# Learned estimates of DFT results for real and hypothetical materials (not first-principles results)

titanium dioxide (112) [I41/amd] on indium phosphide (100) by ML-r²SCAN+rVV10 with HSE06 band edges -> VBO (TiO2 − InP) -2.82 eV